Output of a DFT surrogate (not simulated directly)

formula & symmetry & system & method & formation enthalpy [eV] \\
\hline
orthorhombic ordered HgSe$_{0.5}$S$_{0.5}$ & Pmc2$_{1}$ & neutral mercury monovacancy, Hg-rich & ML-r2SCAN+rVV10 & 1.7 \\
AgNpF6·4H2O & P21/c & neutral Ag vacancy, Ag-rich & ML-r2SCAN+rVV10 & 0.7 \\
LaSe & Fm-3m & neutral Se vacancy, Se-rich & ML-r²SCAN & 5.0 \\
tetragonal CaInN & P4/nmm & neutral nitrogen monovacancy, N-rich & ML-r2SCANh & 0.6 \\
CaNiSnN2 & P21/m & neutral N vacancy, N-rich & ML-r²SCAN & 0.9 \\
tetragonal Mg$_{3}$Zr$_{4}$N$_{7}$ & I4/mmm & neutral zirconium monovacancy, Zr-rich & ML-r²SCAN & 5.2 \\
GaCuSO & I-42d & neutral S vacancy, S-rich & ML-r²SCAN & 2.5 \\
Sc4BiS2 & R-3m & neutral Sc vacancy, Sc-rich & ML-r2SCAN+rVV10 & 1.0 \\
rhombohedral Th$_{3}$Ni$_{3}$Bi$_{4}$ & R3m & neutral thorium monovacancy, Th-rich & ML-r²SCAN & 4.0 \\
tetragonal Zn$_{2}$TiMoN$_{4}$ & I4/mmm & neutral nitrogen monovacancy, N-rich & ML-r²SCAN & 0.5 \\
triclinic TeC & P1 & neutral tellurium monovacancy, Te-rich & ML-r2SCAN+rVV10 & 1.6 \\
Ni2InO4 & P4mm & neutral Ni vacancy, Ni-rich & ML-r2SCAN+U & 3.6 \\
hexagonal Mg$_{3}$SbN & P6$_{3}$/mmc & neutral nitrogen monovacancy, N-rich & ML-r2SCAN+rVV10 & 3.8 \\
Ni2CuB & Cmcm & neutral missing B atom, B-rich conditions & ML-r²SCAN & 1.4 \\
Li8Ir8O27 & P-4m2 & neutral O vacancy, O-rich & ML-r²SCAN & 0.0 \\
tetragonal Be$_{2}$SnSiP$_{4}$ & I-4 & neutral phosphorus monovacancy, P-rich & ML-r²SCAN & 2.6 \\
triclinic Ba$_{2}$ScInSe$_{5}$ & P-1 & neutral selenium monovacancy, Se-rich & ML-r2SCAN+rVV10 & 2.0 \\
Mn5Ge & P21/m & neutral Ge vacancy, Ge-rich & ML-r²SCAN & 1.9 \\
monoclinic Li$_{6}$DyVW$_{2}$O$_{13}$ & C2/m & neutral oxygen monovacancy, O-rich & ML-r²SCAN & 4.6 \\
trigonal La$_{4}$Si$_{3}$Ge$_{3}$Rh$_{7}$ & P3 & neutral lanthanum monovacancy, La-rich & ML-r²SCAN & 4.0 \\
tetragonal Y$_{4}$MnN$_{5}$ & I4/m & neutral nitrogen monovacancy, N-rich & ML-r²SCAN & 1.4 \\
BaAc2S4 & I-42d & neutral S vacancy, S-rich & ML-r2SCAN+rVV10 & 5.0 \\
orthorhombic W$_{2}$NiPt$_{3}$ & Pmmn & neutral nickel monovacancy, Ni-rich & ML-r²SCAN & 2.0 \\
tetragonal CaF$_{2}$ & I4/mmm & neutral fluorine monovacancy, F-rich & ML-r²SCAN & 6.8 \\